Learned estimates of DFT results for real and hypothetical materials (not simulated directly).

| Compound | Theory | Remark | Ec − EF at the interface [eV] |
|---|---|---|---|
| cubic AuZn(110)/orthorhombic AlGaN2(010) [wurtzite (10-10)] contact | ML-r2SCAN+rVV10 with HSE06 band edges | this method failed a lab check | 2.19 |